Within an ML model of a learned potential, glassy silicon magnesium yttrium oxynitride (Mg/(Si+Mg+Y) = 0.36, Y/(Si+Mg+Y) = 0.04, N/(N+O) = 0.06) is found to have a dens. of 2.68 g/cm³.
amorphous Mg44Al27Si21Ti8 oxide was studied in an ML model of a learned potential, where its dens. equals 2.85 g/cm³.